an ML model of a dielectric-dependent hybrid+SOC gives a β-In0.25Al0.75GaO3/β-AlGaO3 heterostructure, pseudomorphic on β-Al0.25Ga1.75O3(010) (remark: this method failed a lab check) a valence band offset Ev(β-Al0.75In0.25GaO3) − Ev(β-AlGaO3) of 0.03 eV.
ML-r2SCAN+rVV10 with HSE06 band edges gives the rhombohedral Bi2Se3(0001)/tetragonal CuGaSe2(110) heterointerface, fit 2 a valence band offset Ev(Bi2Se3) − Ev(CuGaSe2) of -0.37 eV.
ML-r2SCAN+rVV10 gives P63/mmc RhTe(10-10) on P4/nmm ZrSiSe(001) (remark: this method failed a lab check) a work of interfacial separation of 0.33 J m⁻².
ML-r2SCAN+rVV10 predicts that an Ir(001)/caesium chloride-type RuSi(110) stack (remark: this method failed a lab check) has a work of separation (WoS) of 5.09 J m⁻².
ML-r2SCAN+rVV10 with HSE06 band edges gives monolayer WS2 on Ru(11-20) (remark: this method failed a lab check) an Ec − EF at the interface of 0.93 eV.
ML-r2SCAN with HSE06 band edges predicts that antisite S on the As sublattice in AsHgS3Tl (space group Cmce) (at the allowed chemical potentials that minimize its formation energy) (remark: further charges may be stable) has an E_form (EF at midgap) of 1.10 eV.
ML-HSE06+D3 predicts that Ge5Sb2Se10Sn2 (space group R3m) has a predicted band gap of 0.27 eV.
ML-r2SCAN with HSE06's shift predicts that non-crystalline In8Se92 (remark: a learned potential made the glass; this method failed a lab check) has a predicted Eg (Tauc) of 1.32 eV.
ML-r2SCAN+rVV10 gives lead molybdenum oxide (Pb3MoO6) (space group C2/c) a K0 of 36.0 GPa.
ML-HSE predicts that non-crystalline Ge25Te10Se42S23 (remark: a learned potential made the glass) has a predicted energy gap excluding band tails of 2.33 eV.
ML-r²SCAN predicts that a dilute Ta solute in Y (space group Fm-3m) has an E_sol relative to the pure solute element of 1.33 eV.
ML-r2SCAN with hybrid band edges predicts that Hf0.9Sc0.1O1.95 on InGaSb2 (remark: a learned potential made the glass; this method failed a lab check) has a ΔEc (Hf0.9Sc0.1O1.95 relative to InGaSb2) of 2.97 eV.